Estimated by a model fitted to DFT

At the surrogate r²SCAN+rVV10 level, an antiperovskite Ti<sub>3</sub>AlN(110)/tetragonal SnO<sub>2</sub>(100) junction (remark: this method failed a lab check: work of separation) shows a work of separation of 4.74 J/m^2.

According to surrogate r²SCAN+rVV10, a monoclinic Sr<sub>2</sub>Ru<sub>3</sub>O<sub>10</sub>(100)/orthorhombic Cr<sub>3</sub>C<sub>2</sub>(101) junction has a work of separation of 3.03 J/m^2.

At the surrogate r²SCAN+rVV10 level, a tetragonal Ta<sub>2</sub>Se(001)/cubic Lu<sub>2</sub>Ti<sub>2</sub>O<sub>7</sub>(100) junction (remark: this method failed a lab check: work of separation) shows a work of separation of 0.85 J/m^2.

At the surrogate r²SCAN+rVV10 level, a cubic ZrRh<sub>3</sub>(110)/hexagonal AlN(11-20) junction (remark: this method failed a lab check: work of separation) shows a work of separation of 2.49 J/m^2.

According to surrogate r²SCAN+rVV10, a cubic TiW(111) [bcc (111)]/tetragonal W<sub>2</sub>B(001) junction has a work of separation of 5.66 J/m^2.

At the surrogate r²SCAN+rVV10 level, a thortveitite-type In<sub>2</sub>Si<sub>2</sub>O<sub>7</sub>(110)/cubic CdSe(100) junction shows a work of separation of 0.64 J/m^2.

According to surrogate r²SCAN+rVV10, a tetragonal NbAs(001)/cubic CoSi(100) junction has a work of separation of 4.15 J/m^2.

At the surrogate r²SCAN+rVV10 level, a cubic AuZn(100)/trigonal SrMg<sub>2</sub>N<sub>2</sub>(10-11) junction (remark: this method failed a lab check: work of separation) shows a work of separation of 1.37 J/m^2.